# Surrogate-model predictions for real and hypothetical materials

LiCoO2(10-14)/cubic BN(110) interface | ML-r2SCAN+rVV10 with HSE06 band edges | Ev(film) - Ev(substrate) 0.01 eV
CsHPb2ClF5 (#12) | ML-r2SCAN | formation energy -2.30 eV per atom
Pa-3 RuTe2(110) on R-3m CuGaO2(01-12) | ML-r2SCAN+rVV10 (remark: this method failed a lab check) | work of separation W_sep 0.69 J/m2
GdNb2O6 (#2) | ML-HSE06 | estimated VBM–CBM gap 1.40 eV
Si0.06As0.36Se0.12S0.46 glass | ML-r2SCAN+rVV10 (remark: a learned potential made the glass) | formation energy relative to the pure elements -0.14 eV per atom
NaBCl4 (I-42m) | ML-r2SCAN | hole effective mass mp* 3.5 mₑ
β-AlIn0.5Ga0.5O3/β-Al0.5In0.5GaO3 on β-In0.25Ga1.75O3(001) | an ML model of a dielectric-dependent hybrid+SOC (remark: this method failed a lab check) | Ev(first layer) - Ev(second layer) -0.22 eV
Ag2(NO3)I (#19) | ML-r2SCAN | CBM effective mass 1.48 mₑ
Ba2Ti2Ge6PbO19 (#188) | ML-HSE06 | high-frequency dielectric constant 3.45
Ac3CoMn2O9 (#164) | ML-r2SCAN+U | plasma frequency 1.74 eV
corundum-type chromic oxide, neutral V_Cr defect, in the chromium-rich limit | ML-r2SCAN | defect formation energy 6.66 eV
BeSnN2 (#33) | ML-G0W0 with spin-orbit coupling | estimated VBM–CBM gap 2.88 eV
Ag2SnGeBr6 (R3) | ML-r2SCAN+rVV10 | εs 14.0
interface of Y0.5La0.5GaO3 with LaGaO3, strained to LSAT (001) | an ML model of a dielectric-dependent hybrid+SOC (remark: this method failed a lab check) | Ev(first layer) - Ev(second layer) -0.06 eV
Sr15Er2Hf2In (#1) | ML-r2SCAN | formation energy 0.05 eV per atom
Fe4Ni3Cu (#139) | ML-r2SCAN | estimated VBM–CBM gap 0.00 eV
BiAlTe(001) (#62) | ML-r2SCAN | ionisation energy 5.17 eV
interface of GaSb0.3125P0.6875 with GaSb0.8125As0.1875, strained to GaAs (001) | ML-HSE06+SOC (remark: this method failed a lab check) | Ev(first layer) - Ev(second layer) -0.77 eV
YSi(010)/MnO2(100) contact | ML-r2SCAN+rVV10 with HSE06 band edges (remark: this method failed a lab check) | n-type Schottky barrier height 0.24 eV
PtHfTeSe6 (#1), Tm_Pt defect | ML-r2SCAN+rVV10 with HSE06 band edges (remark: further charges may be stable; 4f levels left out) | charge-state transition level (0/−) referenced to the VBM 0.06 eV
Cu(111) on AgCu2PS4(110) | ML-r2SCAN+rVV10 (remark: this method failed a lab check) | work of separation W_sep 1.15 J/m2
ThHfPd2 (P42/mnm) | ML-r2SCAN | bulk modulus B0 125 GPa
FeTa3O9 (Pmc21), (210) surface, from the bulk band edges | ML-HSE06 | ionisation energy 8.73 eV
ScTiN2(110) (#141) | ML-r2SCAN | γ_surf 1.46 J/m2